Crystal	Space group	Theory	Resistivity–mean free path product along the worst axis [×10⁻¹⁶ Ω m²]
Ca2ZnIn3	Cm	ML-r2SCAN	30.1
IrPt3Si4	P21/m, monoclinic	ML-r2SCAN	36.7